According to ML-r²SCAN, CdLu2O4 (space group Fd-3m, no. 227) (evaluated at temperature T = 300 K) has a median speed (heat carriers) of 2.38 km/s.